Estimates for ideal, clean interfaces

Calculations on C2/m Ti8Se3(001)/Im-3m Na(110) with surrogate r2SCAN+rVV10 yield a work of separation W_sep of 0.97 J/m².
Calculations on Fm-3m Ac(100) on P6/mmm ScB2(0001) with surrogate r2SCAN+rVV10 yield a work of separation W_sep of 3.79 J/m².
With surrogate r2SCAN+rVV10, we obtain for Fm-3m Co2MnSn(100)/I-43d Cu15Si4(100) a work of separation W_sep of 3.8 J/m².
Calculations on Fm-3m Cu(111)/I41/amd Mo2N(101) with surrogate r2SCAN+rVV10 yield a work of separation W_sep of 3.73 J/m².
With surrogate r2SCAN+rVV10, we obtain for Fm-3m Th(110) on I41md NbP(101) a work of separation W_sep of 3.44 J/m².
With surrogate r2SCAN+rVV10, we obtain for Fd-3m Ti2C(100)/Cmcm CaPtO3(011) (remark: this method failed a lab check: work of separation) a work of separation W_sep of 5.08 J/m².
With surrogate r2SCAN+rVV10, we obtain for P-3m1 Mg3Sb2(0001)/P63mc PbI2(0001) a work of separation W_sep of 0.28 J/m².
With surrogate r2SCAN+rVV10, we obtain for Fm-3m ThP(100)/P41212 TeO2(101) (remark: this method failed a lab check: work of separation) a work of separation W_sep of 2.12 J/m².
With surrogate r2SCAN+rVV10, we obtain for P63/mmc NiAs(10-11) on P6/mmm YSi2(10-11) a work of separation W_sep of 2.14 J/m².
Calculations on I4/mmm NbGa3(001) on I4/mmm Ba2SnO4(001) with surrogate r2SCAN+rVV10 (remark: this method failed a lab check: work of separation) yield a work of separation W_sep of 0.78 J/m².
With surrogate r2SCAN+rVV10, we obtain for Pnma IrSi(011)/Fm-3m SrO(100) (remark: this method failed a lab check: work of separation) a work of separation W_sep of 1.76 J/m².
Calculations on Li(110) on Si-ended W5Si3(110) (W5Si3 structure) with surrogate r2SCAN+rVV10 (remark: this method has passed no lab check, and failed one on pairs that react) yield a work of separation W_sep of 2.14 J/m².
Calculations on Im-3m Ir3Ge7(100)/Im-3m V(100) with surrogate r2SCAN+rVV10 yield a work of separation W_sep of 3.9 J/m².
With surrogate r2SCAN+rVV10, we obtain for I41/amd Sn(100)/I-43d Sc4C3(110) (remark: this method failed a lab check: work of separation) a work of separation W_sep of 1.9 J/m².
Calculations on P63/mcm Zr5Si3(10-10)/P21/m ZrTe3(10-1) with surrogate r2SCAN+rVV10 yield a work of separation W_sep of 2.48 J/m².
With surrogate r2SCAN+rVV10, we obtain for I-4 Ni3P(110)/I4/mmm MoSi2(101) a work of separation W_sep of 3.25 J/m².